Q: What does ML-r2SCAN+U shifted to the HSE06 gap give for VInSbO6 (space group C2/c)?
A: The Δn(589 nm) is 0.25.

Task: estimate the ML-r²SCAN result for PdNi2Zr (space group P4/mmm).
Answer: min. plasma freq. 2.44 eV